About these data: all values are estimated by a machine-learned model of the named method and are neither calculated nor measured. Some random noise has been added.

For Co(0001) on fluorite-type CaF2(111) with N at a coverage of 1/4 ML where the two meet (remark: not checked against measurements), the ML-r2SCAN relaxed adhesion energy (work per area to split the interface, minimized over which surface keeps the impurity) is 0.4 J/m².
With the ML-r2SCAN functional, the relaxed work of separation (cost per unit area of detaching the film, with the impurity on the more favourable face) for W(110) on α-cristobalite-type SiO2(101) with 3.7 atoms/nm² of Cl where the two meet (remark: not checked against measurements) works out to about 0.0 J/m².
The ML-r2SCAN+rVV10 value of the work of adhesion (energy per area to part the interface into relaxed surfaces, leaving the impurity where the energy is lower) for an interface holding B at 11.0 atoms per nm² between Ta(110) and fluorite-type CaF2(111) (remark: this method failed a lab check: a work of adhesion's change between two substrates) is 0.37 J/m².
The value we adopt for the ML-r2SCAN+rVV10 impurity-modified work of separation of a layer of Os(0001) on a substrate of rutile-type TiO2(100) with an amount of O equivalent to 0.20 ML sandwiched between them (remark: this method failed a lab check: a work of adhesion's change between two substrates) is 1.1 J/m2.
As for NiAl(110) on Y-ended aluminium diboride-type YB2(0001) with S at a dose of 1.1e15 cm^-2 where the two meet (remark: not checked against measurements), the relaxed separation work with ML-r2SCAN comes out at about 1.9 J/m2.
Within the ML-r2SCAN+rVV10 approximation, the relaxed film-substrate work of separation for the interface between Nb(110) and NbB(111) (CrB structure) containing an amount of Cl equivalent to 0.19 ML (remark: this method has passed no lab check, and failed one on pairs that react) takes the value 2.87 J/m2.
For an interface holding 2.5e14 atoms/cm² of Cl between Ru(0001) and HfO2(001) (baddeleyite structure) (remark: not checked against measurements), the interfacial work of separation at the ML-r2SCAN level of theory is 0.2 J/m2.
Question: For Al3Sc(111) in contact with molybdenum disilicide-type WSi2(001) across an interface containing Cl at an areal density of 7.3 nm^-2 (remark: not checked against measurements), what is the relaxed separation work in ML-r2SCAN? Answer: 0.38 J/m2.
